Estimated by a model fitted to DFT

- Pb(111) on CaO(001) (rock salt structure): surrogate r2SCAN+rVV10 (remark: this method failed a lab check: a work of adhesion's change between two substrates) work of separation 0.48 J/m²
- Pnma Cr3C2(001)/Pnma SrNbO3(100) interface: surrogate r2SCAN+rVV10 work of separation 2.93 J/m²
- Fm-3m RbF(100)/P-3m1 AgScSe2(10-10) interface: surrogate r2SCAN+rVV10 work of separation 0.2 J/m²
- Cmcm ScSi(111)/P63/mmc Ti2AlC(0001) interface: surrogate r2SCAN+rVV10 work of separation 3.45 J/m²
- P4/nmm TaMoN(001) on I-42m Ag2BaGeS4(001): surrogate r2SCAN+rVV10 (remark: this method failed a lab check: work of separation) work of separation 0.97 J/m²
- Pnma Nb2C(100)/I4/mcm Ta2Ni(101) interface: surrogate r2SCAN+rVV10 work of separation 5.26 J/m²
- R3c BiFeO3(11-20)/R-3m NaTmS2(10-14) interface: surrogate r2SCAN+rVV10 work of separation 1.08 J/m²
- Fm-3m CsF(110) on P42/mnm GeO2(110): surrogate r2SCAN+rVV10 work of separation 0.55 J/m²
- P-3m1 Pr2O2S(0001) on Pna21 ZnGeN2(100): surrogate r2SCAN+rVV10 work of separation 1.37 J/m²
- Fm-3m Pt(100)/I41/amd Sn(110) interface: surrogate r2SCAN+rVV10 work of separation 3.79 J/m²
- Pnma GdScO3(110)/I41/amd BaCu2O2(100) interface: surrogate r2SCAN+rVV10 work of separation 1.52 J/m²
- film of CoAl(110) on VB(101) (CrB type): surrogate r2SCAN+rVV10 (remark: this method has passed no lab check, and failed one on pairs that react) work of separation 3.89 J/m²
- P4/mmm TiAl(101) on Pm-3m MgPd(111): surrogate r2SCAN+rVV10 work of separation 3.14 J/m²
- P63/mcm Zr5Al3C(10-10)/Pnma Cr3C2(001) interface: surrogate r2SCAN+rVV10 work of separation 3.96 J/m²
- P-3m1 ZrS2(0001)/Cmc21 Rb2S3(110) interface: surrogate r2SCAN+rVV10 work of separation 0.32 J/m²
- Fm-3m Th(110)/I-43d Cu15Si4(110) interface: surrogate r2SCAN+rVV10 work of separation 3.39 J/m²